According to ML-r²SCAN, the (109) surface of Pt8Ga2As (P4/mmm) has a work function Φ of 5.18 eV.

According to ML-r²SCAN, Sc$_{4}$Ir$_{2}$Ga (100) (No. 71) has a work function Φ of 3.43 eV.